# A fitted model's guesses (not calculations)

Within ML-r²SCAN+rVV10, a ZrNi3(10-10)/CoGa3(001) junction (remark: this method failed a lab check) is found to have a work of interfacial separation of 3.98 J m⁻². Mo replacing vanadium in monoclinic LaV3O9 (P2_1/m, monoclinic) was studied in ML-DD-RSH-CAM (remark: further charges may be stable), where its (+/0) defect level above the top of the valence band equals 3.60 eV. Within ML-r²SCAN with HSE06 band edges, N on O's site in Cu2Sc2Ge4O13 (P21/m) (in the growth that favours it most) (remark: further charges may be stable) is found to have a formation energy (E_F = E_g/2) of 3.29 eV. Within ML-r²SCAN+rVV10, non-crystalline tungsten lanthanum oxide (W0.91La0.09O2.865) (remark: a learned potential made the glass) is found to have a Young's modulus of 37.6 GPa. tetragonal Ba2MnGa7 (P-4m2, tetragonal) was studied in ML-r2SCAN meta-GGA, where its rigidity modulus equals 33.6 GPa. The (1 1 0) surface plane of cubic LaHf6N8 (Fm-3m, cubic) was studied in ML-r2SCAN meta-GGA, where its surface energy per unit area equals 1.50 J m⁻². tetragonal PH4InF4 (I4/mcm, tetragonal) was studied in ML-DD-r²SCANH with spin-orbit coupling, where its estimated E_gap equals 8.00 eV. Within ML-r2SCAN meta-GGA, tetragonal Zr2Pt9Bi (P4/mmm, tetragonal) is found to have an estimated E_gap of 0.00 eV. Within ML-r²SCAN+rVV10, the (2 1 0) surface plane of cubic SrZn4Se5 (P2_13, cubic) is found to have a surface energy per unit area of 0.61 J m⁻². Within ML-r2SCAN meta-GGA, monoclinic BaY2IrO6 (P2_1/c, monoclinic) is found to have a formation energy from the elements of -2.75 eV per atom. monoclinic BiSnBSe4 (P2_1, monoclinic) was studied in ML-HSE06 hybrid DFT, where its estimated E_gap equals 1.72 eV. Within ML-r²SCAN with hybrid band edges, amorphous Hf0.7Si0.3O2 on InGaAs2 (remark: a learned potential made the glass; this method failed a lab check) is found to have a conduction-edge offset (Hf0.7Si0.3O2 relative to InGaAs2) of 3.33 eV.